ML estimates (not calculations):

Sn5 Tl3 (space group C2/m) was studied in ML-r2SCAN, where its rigidity modulus equals 8.6 GPa.

Within ML-r2SCAN+rVV10, F4 Mg3 O4 Se1 (space group P2/c) is found to have a rigidity modulus of 63 GPa.

Within ML-r2SCAN, Ni1 Pd1 Si2 (space group P2₁/m) is found to have a rigidity modulus of 74 GPa.

CaMgZnGa2 (space group I-4m2) was studied in ML-r2SCAN, where its rigidity modulus equals 35.3 GPa.

Ag4 Ba1 Ca1 Mg2 (space group R3̄m) was studied in ML-r2SCAN, where its rigidity modulus equals 15.0 GPa.

Within ML-r2SCAN, BaCaSnGeS4 (space group I-43m) is found to have a rigidity modulus of 17.0 GPa.

Co5 Hf6 Ru1 (space group Cmm2) was studied in ML-r2SCAN, where its rigidity modulus equals 82 GPa.

Within ML-r2SCAN+rVV10, Ga1 Ge1 Pt2 (space group Pmn2₁) is found to have a rigidity modulus of 63 GPa.

B7 Ce1 Cr1 Ir1 Ni3 (space group P4/nmm) was studied in ML-r2SCAN, where its rigidity modulus equals 140 GPa.

Ge2 Mn11 Si2 Zr2 (space group P4/mbm) was studied in ML-r2SCAN, where its rigidity modulus equals 72 GPa.

Ag1 Ga1 Sc2 (space group Fm3̄m) was studied in ML-r2SCAN, where its rigidity modulus equals 42.1 GPa.

B16 Co7 Sc11 Ti1 (space group P6/mmm) was studied in ML-r2SCAN, where its rigidity modulus equals 111 GPa.

Within ML-r2SCAN+rVV10, Ba4 I1 Sb3 (space group Im3̄m) is found to have a rigidity modulus of 14.7 GPa.

Cu8 Fe2 Mg3 Pd1 Sc6 (space group P3) was studied in ML-PBEsol, where its rigidity modulus equals 36.5 GPa.

Within ML-r2SCAN+rVV10, Cu2 O5 Y2 (space group Immm) is found to have a rigidity modulus of 63 GPa.

Within ML-r2SCAN, Cu1 In2 Pd5 (space group P4/mmm) is found to have a rigidity modulus of 50 GPa.